Surrogate-model predictions

Formula, Method, Work of separation [J/m²]
tetragonal ZrH2(101)/L12 ThRh3(111) stack, ML-estimated r²SCAN+rVV10, 2.88
Fm-3m CeO2(110) on I-42d CuGaS2(110), ML-estimated r²SCAN+rVV10, 1.35
cubic TmAu(111)/γ′-Cu3Al(100) stack, ML-estimated r²SCAN+rVV10, 2.6
orthorhombic CaTi2O4(001)/trigonal Ti3O(0001) stack, ML-estimated r²SCAN+rVV10, 2.96